Surrogate-model predictions

hexagonal rhenium (10-10) on top of trigonal Hf2N2S (0001); estimated r2SCAN+rVV10 (remark: this method failed a lab check: work of separation); ideal work of separation 2.85 J/m2
tetragonal cobalt distannide (110) on top of cubic Pd3Sn (100); estimated r2SCAN+rVV10; ideal work of separation 2.98 J/m2
cubic HfW2 (110) on top of bcc radium (110); estimated r2SCAN+rVV10; ideal work of separation 1.99 J/m2
hexagonal LaZn5 (10-10) on top of orthorhombic copper germanide (100); estimated r2SCAN+rVV10; ideal work of separation 2.26 J/m2
tetragonal trinickel phosphide (100) on top of rhombohedral RbLaS2 (10-14); estimated r2SCAN+rVV10 (remark: this method failed a lab check: work of separation); ideal work of separation 1.36 J/m2
cubic boron arsenide (111)B on top of cubic beryllium sulfide (111)A; estimated r2SCAN+rVV10; ideal work of separation 2.72 J/m2
monoclinic Co2Al9 (001) on top of fcc rhodium (110); estimated r2SCAN+rVV10; ideal work of separation 5.62 J/m2
body-centered tetragonal indium (101) on top of tetragonal ditantalum boride (001); estimated r2SCAN+rVV10; ideal work of separation 2.68 J/m2
tetragonal tin (110) on top of orthorhombic tin monosulfide (100); estimated r2SCAN+rVV10 (remark: this method failed a lab check: work of separation); ideal work of separation 0.45 J/m2
hexagonal cobalt (0001) on top of rhombohedral trinickel diselenide (10-11); estimated r2SCAN+rVV10; ideal work of separation 2.22 J/m2
hexagonal cadmium selenide (10-10) on top of rhombohedral Sb2TeSe2 (0001); estimated r2SCAN+rVV10; ideal work of separation 0.33 J/m2
orthorhombic dicobalt silicide (001) on top of cubic YMg (100); estimated r2SCAN+rVV10; ideal work of separation 3.82 J/m2
P6422 TaSi2(10-11) on R-3c GaF3(01-12); estimated r2SCAN+rVV10 (remark: this method failed a lab check: work of separation); ideal work of separation 0.88 J/m2
I4/mmm NbGa3(101) on Pm-3n Nb3Ge(111); estimated r2SCAN+rVV10; ideal work of separation 3.86 J/m2
cubic ScPd3 (110) on top of tetragonal AgIn5Se8 (001); estimated r2SCAN+rVV10 (remark: this method failed a lab check: work of separation); ideal work of separation 1.64 J/m2
Pm-3m Cu3Au(110) on Fm-3m NbN(100); estimated r2SCAN+rVV10; ideal work of separation 2 J/m2
monoclinic Nb2Se3 (10-1) on top of B2 PrMg (100); estimated r2SCAN+rVV10; ideal work of separation 1.79 J/m2
hexagonal AuSn (10-10) on top of cubic aluminum arsenide (100); estimated r2SCAN+rVV10 (remark: this method failed a lab check: work of separation); ideal work of separation 1.49 J/m2
P4/mbm Mo3B2(201) on P21/m TaSe3(001); estimated r2SCAN+rVV10; ideal work of separation 1.69 J/m2
B2 HoMg (100) on top of trigonal SrZn2As2 (10-11); estimated r2SCAN+rVV10 (remark: this method failed a lab check: work of separation); ideal work of separation 1.73 J/m2
cubic tantalum carbide (100) on top of rhombohedral NaTmS2 (10-14); estimated r2SCAN+rVV10 (remark: this method failed a lab check: work of separation); ideal work of separation 0.81 J/m2
orthorhombic dicobalt silicide (100) on top of cubic cadmium sulfide (110); estimated r2SCAN+rVV10 (remark: this method failed a lab check: work of separation); ideal work of separation 2.07 J/m2
cubic strontium telluride (100) on top of monoclinic yttrium oxyorthogermanate (10-1); estimated r2SCAN+rVV10; ideal work of separation 1.07 J/m2
fcc silver (111) on top of L-Mg2NF (101); estimated r2SCAN+rVV10 (remark: this method failed a lab check: work of separation); ideal work of separation 0.76 J/m2